compound & symmetry & case & functional & remark & result \\
\hline
cubic Sr$_{8}$Ca$_{4}$Y$_{9}$Fe$_{6}$ & P$\bar{4}$3m & - & ML-r2SCAN & - & bulk modulus 24.4 GPa \\
Rh(111) in contact with fluorite-type PbF$_{2}$(111) & - & - & ML-r²SCAN+rVV10 with HSE06 band edges & - & electron injection barrier 2.69 eV \\
bcc Cr(111)/trigonal La$_{2}$O$_{3}$(0001) interface & - & - & ML-r²SCAN+rVV10 with HSE06 band edges & this method failed a lab check & electron injection barrier 1.31 eV \\
tetragonal CsBaCaH$_{3}$S & P4/nmm & temperature: 300 & ML-r²SCAN+rVV10 & - & isotopically pure average lattice thermal conductivity at 300 K (r2SCAN, BTE) 2.53 W m-1 K-1 \\
Ba6PoO8 & Fm-3m & - & ML-r2SCAN & - & r2SCAN-calculated ε$_{inf}$ 3.95 \\
hexagonal Zn$_{15}$Ga & P$\bar{6}$m2 & - & ML-r2SCAN & - & predicted bandgap 0.00 eV \\
cubic Rh$_{6}$SnSb & Fm$\bar{3}$m & (100)-oriented surface & ML-r2SCAN & - & WF 4.55 eV \\
bilayer Sr(OH)2 & - & - & ML-r²SCAN+rVV10 & this method failed a lab check & work of adhesion 0.477 J/m^2 \\
Ni$_{5}$Ga$_{3}$/Ge(111) metal-semiconductor junction & - & - & ML-r2SCAN & - & interfacial energy 0.69 J/m^2 \\
triclinic C$_{5}$H$_{10}$Cl$_{4}$N$_{3}$O$_{2}$P$_{3}$ & P$\bar{1}$ & O$_{\mathrm{i}}$ migration, ion charge: -2, path: the easiest & ML-HSE06 on a learned potential's paths & - & migration energy 0.65 eV \\
Li2CuBN2 & P42/mnm & N vacancy & ML-DD-RSH-CAM & further charges may be stable & (0/+1) level relative to the valence band maximum 2.88 eV \\
BiGaO$_{3}$/KNbO$_{3}$ heterojunction on a (001) LaAl$_{0.75}$Sc$_{0.25}$Te$_{3}$ substrate & - & - & an ML model of a dielectric-dependent hybrid with spin–orbit coupling & this method failed a lab check & conduction band step from the first layer to the second layer -0.69 eV \\
monoclinic CsK$_{3}$Rb$_{4}$Sc$_{4}$Te$_{2}$ & P2/m & - & ML-r²SCAN+rVV10 & - & formation energy per atom -0.40 eV/atom \\
RhPb$_{2}$/Si(100) metal-semiconductor junction & - & - & ML-r2SCAN & - & interfacial energy 0.17 J/m^2 \\
Tl(0001) on Pd2Si(11−21) (Fe2P structure) & - & - & ML-r²SCAN+rVV10 & this method failed a lab check & interfacial work of separation 1.58 J/m^2 \\
orthorhombic CH$_{4}$ZrInF$_{7}$ & Pmna & - & ML-r2SCAN & - & hole mass 8.4 m_0 \\
orthorhombic Ga$_{4}$Si$_{4}$As$_{3}$P & Cmc2$_{1}$ & (010)-oriented surface & ML-r²SCAN+rVV10 & - & IP 5.07 eV \\
silicon aluminum yttrium oxynitride glass (Al/(Si+Al+Y) = 0.27, Y/(Si+Al+Y) = 0.22, N/(N+O) = 0.4) & - & - & ML-r²SCAN+rVV10 & a learned potential made the glass & modulus of elasticity 142 GPa \\
AuPb$_{2}$/AlGaSb$_{2}$(001) metal-semiconductor junction & - & - & ML-r²SCAN with HSE06 band edges & this method failed a lab check & electron injection barrier 0.59 eV \\
HgZn3Te4 & I-42m & at 300 K & ML-r²SCAN+rVV10 & - & isotopically pure lattice thermal conductivity 2.89 W m-1 K-1 \\
crystalline Hf$_{3}$YN$_{4}$/HfO$_{2}$ interface, with 2 interfacial O atoms per nm² & - & - & ML-r2SCAN & a learned potential made the glass; this method failed a lab check & WF_eff 3.54 eV \\
Hf3Co4Ge4 & Immm & - & ML-r2SCAN & - & plasma frequency 2.01 eV \\
WRh$_{3}$/c-BN(110) metal-semiconductor junction & - & - & ML-r2SCAN & - & interfacial energy 4.16 J/m^2 \\
IrAuCu3 & P3m1 & - & ML-r2SCAN & - & bulk modulus 191 GPa \\